# A fitted model's guesses for possibly hypothetical materials (not first-principles results)

We ran ML-HSE06 on Ca5As2Te2 (space group Cmce, orthorhombic) and found that its predicted Eg^dir (with SOC) is 1.71 eV.